Crystal & Symmetry & Case & Functional & Result \\
\hline
Nd11N8O8 & P-4, #81 & (102) face & ML-RPBE & adsorption energy of H by RPBE -1.01 eV \\
Y4CuSn8 & Pmm2 & (100) surface & ML-r2SCAN & adsorption energy of H by r2SCAN -0.30 eV \\
CrAs2 & C2/m & (20-1) surface & ML-RPBE & adsorption energy of H by RPBE 0.19 eV \\
Zr2C & P2/m, #10 & (100) face & an ML model of the study of adsorption in HSE06+D4 (starting from r²SCAN's structures) & adsorption energy of H by HSE06+D4 -1.54 eV \\
Co4Ni5Zn & R3m, #160 & (01-12) face & ML-r2SCAN & adsorption energy of H by r2SCAN -0.65 eV \\
TiNbN & P4/nmm, #129 & (001) face & ML-RPBE & adsorption energy of CO by RPBE -0.46 eV \\
NiIr3O6 & P2/m, #10 & (11-1) face & ML-RPBE & adsorption energy of S by RPBE -0.55 eV \\
Rh2Te & Pnma & (100) surface & ML-r2SCAN & adsorption energy of CO by r2SCAN -2.08 eV \\
MoTc7As15Te & Pm, #6 & (101) face & ML-RPBE & adsorption energy of OH by RPBE -0.24 eV \\
Ca3SrTa2O9 & P-3m1, #164 & (0001) face & ML-RPBE & adsorption energy of H by RPBE 0.96 eV \\
Ni8Co3Ga4Sn2Ge2 & P1, #1 & (001) face & an ML model of the study of adsorption in HSE06 (starting from r²SCAN's structures) & adsorption energy of CO by HSE06 -1.65 eV \\
CsRb2VTe3S & Cmc21 & (010) surface & an ML model of the study of adsorption in HSE06 (starting from r²SCAN+rVV10's structures) & adsorption energy of H by HSE06 0.15 eV \\
Nb4CN2 & C2/m, #12 & (100) face & ML-r2SCAN & adsorption energy of H2O by r2SCAN -1.02 eV \\
Hf3Pd2Al4 & C2/m, #12 & (111) face & ML-RPBE & adsorption energy of OH by RPBE -1.75 eV \\
Be2PbGeP4 & I-4, #82 & (100) face & ML-RPBE & adsorption energy of N by RPBE -0.57 eV \\
Li6Bi3SbAs4O2 & F-43m, #216 & (110) face & ML-RPBE & adsorption energy of H by RPBE -0.18 eV \\
Sc8CoGa2 & C2/m, #12 & (31-2) face & ML-r2SCAN & adsorption energy of Cl by r2SCAN -3.37 eV \\
Ta4WCN4 & C2, #5 & (001) face & ML-r2SCAN & adsorption energy of O by r2SCAN -1.82 eV \\
MgHgGe2P4 & I-4 & (100) surface & ML-r2SCAN & adsorption energy of Cl by r2SCAN -1.18 eV \\
Ti2V2Ni & I4/mmm, #139 & (110) face & ML-RPBE & adsorption energy of OH by RPBE -1.92 eV \\
Mn7CuP2 & P4/mmm & (001) surface & ML-RPBE & adsorption energy of H by RPBE -0.26 eV \\
CaCu6O8 & Fm-3m & (111) surface & an ML model of the study of adsorption in HSE06 (starting from r²SCAN's structures) & adsorption energy of H by HSE06 -1.76 eV \\
Li2ZnSnO4 & I-4m2 & (100) surface & ML-RPBE & adsorption energy of CO by RPBE -0.39 eV \\
Na4RuNi3Ge4 & P-4m2, #115 & (001) face & ML-r2SCAN & adsorption energy of H by r2SCAN -0.08 eV \\
Ca2Pd6Sb & C2/m, #12 & (100) face & ML-RPBE & adsorption energy of H by RPBE -0.49 eV \\
HfCu9In2 & P2/c & (001) surface & ML-RPBE & adsorption energy of C by RPBE 3.33 eV \\
CaPt2Rh3 & C2/m, #12 & (11-3) face & ML-r2SCAN & adsorption energy of N by r2SCAN -0.72 eV \\
La2Mg4AlP3S2 & P3m1, #156 & (01-11) face & an ML model of the study of adsorption in HSE06+D4 (starting from r²SCAN's structures) & adsorption energy of N by HSE06+D4 -0.92 eV \\
ordered Zr0.75Ti0.25C & Cmmm, #65 & (201) face & ML-r2SCAN & adsorption energy of H by r2SCAN -0.77 eV \\
Nb3Ga5As & C2, #5 & (20-1) face & an ML model of the study of adsorption in HSE06 (starting from r²SCAN's structures) & adsorption energy of CO by HSE06 -1.88 eV \\
Au6Al2Sn & C2/m, #12 & (001) face & ML-r2SCAN & adsorption energy of S by r2SCAN -0.27 eV \\
HfNiIr & P3, #143 & (12-31) face & ML-r2SCAN & adsorption energy of N by r2SCAN -1.45 eV \\